Ti2N [P4_2/mnm], neutral N vacancy (V_N), under nitrogen-rich conditions by ML-r²SCAN → formation energy before relaxation 4.81 eV
Pd5AgP [P4/mmm], neutral Pd vacancy (V_Pd), under palladium-rich conditions by ML-r²SCAN → formation energy before relaxation 1.05 eV
ordered Ni3As0.5P0.5 [Amm2], neutral Ni vacancy (V_Ni), under nickel-rich conditions by ML-r²SCAN+rVV10 → formation energy before relaxation 0.54 eV
Cr2IrC [P63/mmc], neutral C vacancy, C-rich by ML-r²SCAN → formation energy before relaxation 1.39 eV
LiVO3 [R3c], neutral vanadium vacancy (Vac_V), under vanadium-rich conditions by ML-r²SCAN → formation energy before relaxation 17.4 eV
La2Mg3Ni2Al [Cm], neutral Al vacancy, Al-rich by ML-r²SCAN → formation energy before relaxation 2.36 eV
La21Fe8C12Bi7 [Fm-3m], neutral Bi vacancy, Bi-rich by ML-r²SCAN → formation energy before relaxation 3.38 eV
Zr2MnGa [P4/mmm], neutral Ga vacancy (V_Ga), under gallium-rich conditions by ML-r²SCAN → formation energy before relaxation 2.41 eV
La2TiCu6 [P6/mmm], neutral Ti vacancy (V_Ti), under titanium-rich conditions by ML-r²SCAN → formation energy before relaxation 1.74 eV
La3TaO7 [Cmcm], neutral Ta vacancy (V_Ta), under tantalum-rich conditions by ML-r²SCAN → formation energy before relaxation 20.4 eV
AgRhO2 [R-3m], neutral Ag vacancy (V_Ag), under silver-rich conditions by ML-r²SCAN → formation energy before relaxation 1.09 eV
AuSbO4 [P2/m], neutral Sb vacancy, Sb-rich by ML-r²SCAN → formation energy before relaxation 12.6 eV
Sr3AlWN5 [P1], neutral Sr vacancy (V_Sr), under strontium-rich conditions by ML-r²SCAN → formation energy before relaxation 6.5 eV
PbTa4O6 [P4/mmm], neutral Pb vacancy (V_Pb), under lead-rich conditions by ML-r²SCAN → formation energy before relaxation 1.18 eV
Sr4Y2O [I4_1/amd], neutral O vacancy (V_O), under oxygen-rich conditions by ML-r²SCAN → formation energy before relaxation 6.4 eV
Ac2Mo3O12 [P-42_1m], neutral O vacancy (V_O), under oxygen-rich conditions by ML-r²SCAN → formation energy before relaxation 5.5 eV